Rough figures, taken from calculations and perturbed at random

Formula, Symmetry, System, Functional, Remark, Result
bulk hexagonal BN, -, Al on B's site next to B on N's site, approximate HSE06, B_N(+1) may not be converged, binding energy of the pair in charge state +2 2.25 eV
wurtzite GaN, -, Ge substituting for Ga directly beside In on the Ga sublattice, approximate HSE06, -, neutral binding energy 0.06 eV
diamond, -, nearest-neighbor pair of a missing C atom and substitutional Sn on the C sublattice, approximate HSE06, -, pair binding energy (Sn_C(0) + v_C(+1) → Sn_C–v_C(+1)) 9.68 eV
InGaZnO4, P2/m, "one O atom in an interstitial position paired with the W_In substitutional defect at nearest-neighbour distance, an ordered alloy", approximate HSE06, the host may rearrange around W_In–O_i(0), neutral binding energy 2.34 eV
silicon, -, complex of Zn substituting for Si and Ge occupying one Si site at nearest-neighbour separation, approximate HSE06, -, neutral complex dissociation energy -0.17 eV
monoclinic ZrO2, P21/c, nearest-neighbour configuration of Si at a site normally held by Zr and La occupying one Zr site, approximate HSE06, -, binding energy in the neutral charge state 0.77 eV
monoclinic HfO2, -, nearest-neighbor pair of interstitial Li and Y at a Hf site, approximate HSE06, -, binding energy (positive if they attract) (between neutral defects) 5.01 eV
α-Al2O3, -, nearest-neighbor pair of an O interstitial and Ge in place of one Al atom, approximate HSE06, -, binding energy with the Fermi level at mid-gap 0.45 eV
4H-SiC, -, P replacing a Si atom beside Cl on the C site, approximate HSE06, -, binding energy with pair and constituents neutral 1.77 eV
wurtzite AlN, -, substitutional Be on the Al sublattice next to a Hf atom occupying an Al site, approximate HSE06, -, binding energy associated with Be_Al(-1) + Hf_Al(0) → Be_Al–Hf_Al(-1) 0.08 eV
tetragonal SrTiO3, -, interstitial H beside F replacing an O atom, approximate HSE06, "sensitive to the host's soft mode; the perfect host can distort, which the reference lacks", pair binding energy for a Fermi level at mid-gap -0.38 eV
molybdenite (MoS2), P63/mmc, nearest-neighbour configuration of the N_S substitutional defect and Re substituting for Mo, approximate HSE06, the donor level of Re_Mo is probably too deep, reaction energy gain for N_S(-1) + Re_Mo(+1) → N_S–Re_Mo(0) 0.57 eV
Cu2O, Pn-3m, interstitial hydrogen beside a vacancy on the copper site, approximate HSE06, the host may rearrange around v_Cu(0), neutral-state association energy 3.33 eV
α-quartz SiO2, -, nearest-neighbor pair of a missing Si atom and a C atom occupying a Si site, approximate HSE06, C_Si–v_Si(-2) has rearranged away from the named sites; the host may rearrange around C_Si–v_Si(-2); C_Si–v_Si(-2) may not be converged; C_Si–v_Si can rearrange into a lower defect; the host may rearrange around v_Si(-2), binding energy (positive if they attract) (C_Si(0) + v_Si(-2) → C_Si–v_Si(-2)) 1.43 eV
romarchite (SnO), -, complex of a N_O substitution and substitutional nitrogen on the oxygen sublattice, approximate HSE06, -, binding energy (positive if they attract) (between neutral defects) -0.41 eV
c-In2O3, -, Mg on In's site next to a vacancy of In, approximate HSE06, -, binding energy associated with Mg_In(-1) + v_In(-2) → Mg_In–v_In(-3) -0.71 eV
HfSiO4, I41/amd, La at a Hf site next to a P_Si substitution, approximate HSE06, -, binding energy (positive if they attract) (between neutral defects) 6.88 eV
anatase (TiO2), -, Nb at a site normally held by Ti in the first coordination shell of one Mg atom in place of a host Ti atom, approximate HSE06, the host may rearrange around Mg_Ti–Nb_Ti(+2); the host may rearrange around Mg_Ti(+1), charge-conserving binding energy for Mg_Ti(+1) + Nb_Ti(+1) → Mg_Ti–Nb_Ti(+2) 0.18 eV
HfZrO4, Pc, "aluminum on the hafnium site next to carbon substituting for oxygen, an ordered alloy", approximate HSE06, the host may rearrange around C_O(+4), binding energy associated with Al_Hf(-1) + C_O(+4) → Al_Hf–C_O(+3) 3.13 eV
germanium, -, As on Ge's site next to P on Ge's site, approximate HSE06, -, "binding energy, neutral complex from neutral partners -0.23 eV"
rutile GeO2, -, As on Ge's site next to interstitial H, approximate HSE06, -, neutral complex dissociation energy 1.35 eV
rutile SnO2, -, Ga on the Sn site next to Sb replacing a Sn atom, approximate HSE06, -, binding energy with pair and constituents neutral 2.77 eV
zinc-blende GaAs, F-43m, nearest-neighbor pair of a H_i interstitial and a Te atom occupying an As site, approximate HSE06, -, binding energy (positive if they attract) (between neutral defects) 1.99 eV
rhombohedral LaAlO3, R-3c, Hf_Al substitutional defect paired with the O vacancy at nearest-neighbour distance, approximate HSE06, -, binding energy (positive if they attract) (Fermi level at mid-gap) -0.97 eV
zinc-blende InP, -, Zn_In-V_In pair, approximate HSE06, Zn_In–v_In can rearrange into a lower defect; v_In can rearrange into a lower defect, pair binding energy (Zn_In(-1) + v_In(-2) → Zn_In–v_In(-3)) -0.16 eV
CuAu-I ordered InGaAs2, P-4m2, "Sn_In substitutional defect adjacent to an empty In lattice site, an ordered alloy", approximate HSE06, Sn_In–v_In can rearrange into a lower defect; v_In can rearrange into a lower defect, binding energy of the complex formed via Sn_In(+1) + v_In(-2) + e⁻ → Sn_In–v_In(-2) 1.05 eV
beta-Si3N4, -, C_Si-Ti_Si pair, approximate HSE06, -, binding energy (positive if they attract) (between neutral defects) 0.16 eV
cubic ZnS, -, nearest-neighbor pair of sodium substituting for zinc and substitutional silver on the zinc sublattice, approximate HSE06, -, binding energy (positive if they attract) (Ag_Zn(+1) + Na_Zn(-1) → Ag_Zn–Na_Zn(0)) 1.04 eV
bixbyite Y2O3, -, one O atom in an interstitial position and substitutional Hf on the Y site on neighbouring sites, approximate HSE06, -, reaction energy gain for Hf_Y(+1) + O_i(-2) → Hf_Y–O_i(-1) 0.88 eV
hexagonal La2O3, P-3m1, vacant O site paired with a single O vacancy at nearest-neighbour distance, approximate HSE06, -, binding energy associated with v_O(-2) + v_O(-2) → v_O–v_O(-4) -0.12 eV
monoclinic Ga2O3, -, nearest-neighbor pair of Mg on the Ga site and Be substituting for Ga, approximate HSE06, -, "complex binding energy, Be_Ga(-1) + Mg_Ga(-1) → Be_Ga–Mg_Ga(-2) -0.26 eV"